These calculated values have been blurred a little, so none is exact.

The approximate r2SCAN value of the grain boundary segregation free energy for Ru dissolved in Ni at 750 K is -0.1 eV.
In approximate r2SCAN, the grain boundary segregation free energy associated with N in Ta at 600 K is about -0.85 eV.
Based on approximate r2SCAN, the grain boundary segregation free energy for S dissolved in Ag at 500 K is estimated at -0.4 eV.
When Cl dissolved in Ru at 400 K is treated with approximate r2SCAN, the grain boundary segregation free energy is -1.88 eV.
Within approximate r2SCAN, the grain boundary segregation free energy for Ag in Ti at 750 K comes to -0.42 eV.
For the grain boundary segregation free energy for Au in an hcp Co matrix (T = 650 K), the approximate r2SCAN value is -0.21 eV.
Here the grain boundary segregation free energy for Zn dissolved in Al at 850 K is given by approximate r2SCAN as about -0.09 eV.
For reference, the approximate r2SCAN grain boundary segregation free energy for Rh dissolved in Mo at 400 K is about -1.5 eV.
If approximate r2SCAN is used for W dissolved in Al at 500 K, the resulting grain boundary segregation free energy is -0.4 eV.
Approximate r2SCAN | Ga dissolved in Pd at 650 K | grain boundary segregation free energy | -0.50 eV
The table lists the approximate r2SCAN grain boundary segregation free energy for Na in an hcp Co matrix (T = 600 K) as about -0.75 eV.
